Properties predicted by machine learning for materials that may not exist.

1. amorphous Bi7Hf8Sb4Se81: ML-r²SCAN with HSE06's shift (remark: a learned potential made the glass; this method failed a lab check) estimated E_g (Tauc) 1.4 eV
2. glassy Y2O3-ZrO2-Al2O3 (molar ratio 67.2:27.6:5.2): ML-r²SCAN with HSE06's shift (remark: a learned potential made the glass; this method failed a lab check) estimated E_g (Tauc) 5.3 eV
3. glassy K2O-Y2O3-TiO2 (molar ratio 61.3:27.4:11.3): ML-r²SCAN with HSE06's shift (remark: a learned potential made the glass; this method failed a lab check) estimated E_g (Tauc) 3.8 eV
4. glassy Te88As6Sb6: ML-r²SCAN with HSE06's shift (remark: a learned potential made the glass; this method failed a lab check) estimated E_g (Tauc) 0.5 eV
5. glassy Te37Se24As20Sb19: ML-r²SCAN with HSE06's shift (remark: a learned potential made the glass; this method failed a lab check) estimated E_g (Tauc) 0.9 eV
6. glassy Te61Sb29P10: ML-r²SCAN with HSE06's shift (remark: a learned potential made the glass; this method failed a lab check) estimated E_g (Tauc) 0.6 eV
7. glassy HfO2-SiO2-ZnO (molar ratio 59:25:16): ML-r²SCAN with HSE06's shift (remark: a learned potential made the glass; this method failed a lab check) estimated E_g (Tauc) 5.5 eV
8. amorphous Ti77Ba23 oxide: ML-r²SCAN with HSE06's shift (remark: a learned potential made the glass; this method failed a lab check) estimated E_g (Tauc) 4.3 eV